Learned estimates of DFT results for real and hypothetical materials (not first-principles results)

We ran an ML model of a dielectric-dependent hybrid + SOC on the KTaO₃/Ba₀.₅Sr₀.₅GeO₃ heterojunction grown on LaScO₃(001) (remark: this method failed a lab check) and found that its band offset CBM(second layer) − CBM(first layer) is -1.7 eV.